compound & functional & remark & work of interfacial separation [J/m2] \\
\hline
hexagonal potassium arsenide (10-10)/orthorhombic La₂TiO₅(100) junction & ML-r²SCAN+rVV10 & this method failed a lab check & 0.8 \\
orthorhombic platinum silicide (100)/cubic magnesium aluminate (100) junction & ML-r²SCAN+rVV10 & this method failed a lab check & 2.1 \\